Values estimated by a neural network for known or invented materials (not simulated directly)

Calculations on non-crystalline GaSiTeSe (atomic ratio Ga:Si:Te:Se = 9:12:18:61) with ML-r2SCAN+D3 (remark: a learned potential made the glass) yield a predicted electronic gap not counting tail states of 1.34 eV.
Calculations on the (100) surface of RuGe (P213) (from the bulk band edges) with ML-hybrid DFT (HSE06) yield a valence band maximum below the vacuum level of 4.70 eV.